Machine-learning estimates, not calculations

ML-estimated HSE06 predicts that the nearest-neighbour configuration of Y at a site normally held by Zr and the Ba-on-Zr substitution in monoclinic ZrO2 has a defect-pair binding energy for Ba_Zr(-2) + Y_Zr(-1) → Ba_Zr–Y_Zr(-3) of -0.25 eV.

ML-predicted HSE06 predicts that a Be atom occupying a Si site paired with an extra, interstitial Cl atom in HfSiO4 (I41/amd) has a binding energy (positive if they attract) (between neutral defects) of 4.49 eV.

ML-estimated HSE06 predicts that Ba on Ga's site next to Na on Ga's site in beta-Ga2O3 has a binding energy for Ba_Ga(0) + Na_Ga(-1) → Ba_Ga–Na_Ga(-1) of 1.12 eV.

estimated HSE06 gives substitutional Ca on the Be site with one Ca atom in place of a host Be atom as its nearest neighbour in wurtzite BeO a reaction energy gain for Ca_Be(0) + Ca_Be(0) → Ca_Be–Ca_Be(0) of 0.1 eV.

surrogate HSE06 gives Re at a site normally held by W and one Sc atom in place of a host W atom on neighbouring sites in bulk 2H-WS2 a binding energy when E_F lies at the conduction band's bottom of 0.56 eV.

surrogate HSE06 gives substitutional Zr on the Zn site with Hf on the Zn sublattice as its nearest neighbour in wurtzite ZnO a binding energy for E_F pinned at mid-gap of -1.67 eV.

ML-predicted HSE06 gives a complex of a K atom occupying a Ga site and Mn in place of one Ga atom in wurtzite GaN (P63mc) a binding energy (positive if they attract) (K_Ga(-2) + Mn_Ga(-1) → K_Ga–Mn_Ga(-3)) of -0.8 eV.

ML-HSE06 gives the Al_Hf substitutional defect adjacent to the Mn_i defect in ferroelectric orthorhombic HfO2 a charge-neutral pair binding energy of 3.69 eV.